Rough figures, taken from calculations and perturbed at random

Compound  Space group  System  Method  Remark  Thermodynamic charge transition level (+1/-1) from the valence band [eV]
zinc-blende GaAs  F-43m  single B atom replacing Ga in the first coordination shell of a vacancy left by a missing As atom  approximate HSE06  the host may rearrange around B_Ga–v_As(-1); B_Ga–v_As can rearrange into a lower defect  1.35